Estimates for ideal, clean interfaces

1. C15 MgCu2 (100) on a cubic SrF2 (111) substrate: ML-predicted r2SCAN+rVV10 (remark: this method failed a lab check: work of separation) ideal work of separation 0.71 J/m^2
2. cubic ZrRu (110) on a cubic LaMg (110) substrate: ML-predicted r2SCAN+rVV10 ideal work of separation 2.63 J/m^2
3. hexagonal LaBr3 (10-10) on a tetragonal Ga2Te5 (100) substrate: ML-predicted r2SCAN+rVV10 ideal work of separation 0.23 J/m^2
4. Ga (010)/Ta-terminated tungsten carbide-structured TaN (0001): ML-predicted r2SCAN+rVV10 (remark: this method has passed no lab check, and failed one on pairs that react) ideal work of separation 4.02 J/m^2